Output of a DFT surrogate for real and hypothetical materials (not calculations).

Crystal, Functional, Remark, Vth shift [V]
amorphous SiO2/HfO2 with an oxide layer of 50% Y and 50% Mo, ML-r2SCAN, a learned potential made the glass; this method failed a lab check; the HfO2 is largely crystalline, -0.264
amorphous SiO2–HfO2 dielectric stack incorporating a layer of Dy–Te–O with cation fractions of 50% Dy and 50% Te, ML-r2SCAN, a learned potential made the glass; this method failed a lab check; the HfO2 is largely crystalline, -0.483
amorphous SiO2–HfO2 dielectric stack incorporating a layer of Y–Al–O with cation fractions of 75% Y and 25% Al, ML-r2SCAN, a learned potential made the glass; this method failed a lab check; the HfO2 is largely crystalline, -0.288
"amorphous SiO2/HfO2 with an oxide layer of Gd, at 10.9×10¹⁴ cations/cm²", ML-r2SCAN, a learned potential made the glass; this method failed a lab check; the HfO2 is largely crystalline, -0.446
amorphous SiO2/HfO2 with an oxide layer of 50% Al and 50% Lu, ML-r2SCAN, a learned potential made the glass; this method failed a lab check; the HfO2 is largely crystalline, -0.091
amorphous SiO2–HfO2 dielectric stack incorporating a layer of Mo–Ta–O with cation fractions of 50% Mo and 50% Ta, ML-r2SCAN, a learned potential made the glass; this method failed a lab check; the HfO2 is largely crystalline, -0.286
amorphous SiO2–HfO2 dielectric stack incorporating a layer of Ca–Ge–O with cation fractions of 50% Ca and 50% Ge, ML-r2SCAN, a learned potential made the glass; this method failed a lab check; the HfO2 is largely crystalline, -0.467
amorphous SiO2–HfO2 dielectric stack incorporating a layer of Pr–Ti–O with cation fractions of 75% Pr and 25% Ti, ML-r2SCAN, a learned potential made the glass; this method failed a lab check; the HfO2 is largely crystalline, -0.460
amorphous SiO2/HfO2 with an oxide layer of 75% Zr and 25% Ge, ML-r2SCAN, a learned potential made the glass; this method failed a lab check; the HfO2 is largely crystalline, -0.095
amorphous SiO2–HfO2 dielectric stack incorporating a layer of Ge–Sn–O with cation fractions of 75% Ge and 25% Sn, ML-r2SCAN, a learned potential made the glass; this method failed a lab check; the HfO2 is largely crystalline, -0.081
amorphous SiO2/HfO2 with an oxide layer of 75% Y and 25% Ta, ML-r2SCAN, a learned potential made the glass; this method failed a lab check; the HfO2 is largely crystalline, -0.284
amorphous SiO2–HfO2 dielectric stack incorporating a layer of B–Mo–O with cation fractions of 50% B and 50% Mo, ML-r2SCAN, a learned potential made the glass; this method failed a lab check; the HfO2 is largely crystalline, -0.224
amorphous SiO2–HfO2 dielectric stack incorporating a layer of Ba–U–O with cation fractions of 75% Ba and 25% U, ML-r2SCAN, a learned potential made the glass; this method failed a lab check; the HfO2 is largely crystalline, -0.906
amorphous SiO2–HfO2 dielectric stack incorporating a layer of Sc–Zr–O with cation fractions of 75% Sc and 25% Zr, ML-r2SCAN, a learned potential made the glass; this method failed a lab check; the HfO2 is largely crystalline, -0.099
amorphous SiO2/HfO2 gate stack with 3.6×10¹⁴ cations/cm² in its 50% Ga–50% Sc oxide dipole layer, ML-r2SCAN, a learned potential made the glass; this method failed a lab check; the HfO2 is largely crystalline, -0.034
amorphous SiO2–HfO2 dielectric stack incorporating a layer of Ca–Hg–O with cation fractions of 50% Ca and 50% Hg, ML-r2SCAN, a learned potential made the glass; this method failed a lab check; the HfO2 is largely crystalline, -0.910
amorphous SiO2/HfO2 with an oxide layer of 75% Lu and 25% Mo, ML-r2SCAN, a learned potential made the glass; this method failed a lab check; the HfO2 is largely crystalline, -0.153
amorphous SiO2–HfO2 dielectric stack incorporating a layer of In–Tm–O with cation fractions of 75% In and 25% Tm, ML-r2SCAN, a learned potential made the glass; this method failed a lab check; the HfO2 is largely crystalline, -0.156
amorphous SiO2–HfO2 dielectric stack incorporating a layer of Ga–Bi–O with cation fractions of 75% Ga and 25% Bi, ML-r2SCAN, a learned potential made the glass; this method failed a lab check; the HfO2 is largely crystalline, -0.164
amorphous SiO2–HfO2 dielectric stack incorporating a layer of In–Lu–O with cation fractions of 75% In and 25% Lu, ML-r2SCAN, a learned potential made the glass; this method failed a lab check; the HfO2 is largely crystalline, -0.159
amorphous SiO2/HfO2 with an oxide layer of 50% Sc and 50% W, ML-r2SCAN, a learned potential made the glass; this method failed a lab check; the HfO2 is largely crystalline, -0.140
amorphous SiO2–HfO2 dielectric stack incorporating a layer of Ac–Ce–O with cation fractions of 50% Ac and 50% Ce, ML-r2SCAN, a learned potential made the glass; this method failed a lab check; the HfO2 is largely crystalline, -0.540
amorphous SiO2/HfO2 with an oxide layer of 75% Pm and 25% Y, ML-r2SCAN, a learned potential made the glass; this method failed a lab check; the HfO2 is largely crystalline, -0.521
amorphous SiO2–HfO2 dielectric stack incorporating a layer of Zr–Al–O with cation fractions of 75% Zr and 25% Al, ML-r2SCAN, a learned potential made the glass; this method failed a lab check; the HfO2 is largely crystalline, -0.028
amorphous SiO2–HfO2 dielectric stack incorporating a layer of Ge–Tl–O with cation fractions of 50% Ge and 50% Tl, ML-r2SCAN, a learned potential made the glass; this method failed a lab check; the HfO2 is largely crystalline, -0.807
amorphous SiO2/HfO2 with an oxide layer of Ho, ML-r2SCAN, a learned potential made the glass; this method failed a lab check; the HfO2 is largely crystalline, -0.340
amorphous SiO2–HfO2 dielectric stack incorporating a layer of Al–Sm–O with cation fractions of 50% Al and 50% Sm, ML-r2SCAN, a learned potential made the glass; this method failed a lab check; the HfO2 is largely crystalline, -0.253
amorphous SiO2–HfO2 dielectric stack incorporating a layer of Ba–Bi–O with cation fractions of 75% Ba and 25% Bi, ML-r2SCAN, a learned potential made the glass; this method failed a lab check; the HfO2 is largely crystalline, -1.297
stack with Th oxide between amorphous SiO2 and amorphous HfO2 at a coverage of 10.9×10¹⁴ cations/cm², ML-r2SCAN, a learned potential made the glass; this method failed a lab check; the HfO2 is largely crystalline, -0.413
amorphous SiO2–HfO2 dielectric stack incorporating a layer of Y–Tl–O with cation fractions of 75% Y and 25% Tl, ML-r2SCAN, a learned potential made the glass; this method failed a lab check; the HfO2 is largely crystalline, -0.619
amorphous SiO2–HfO2 dielectric stack incorporating a layer of Nb–Sn–O with cation fractions of 50% Nb and 50% Sn, ML-r2SCAN, a learned potential made the glass; this method failed a lab check; the HfO2 is largely crystalline, -0.159
amorphous SiO2/HfO2 with an oxide layer of 75% Lu and 25% Tm, ML-r2SCAN, a learned potential made the glass; this method failed a lab check; the HfO2 is largely crystalline, -0.234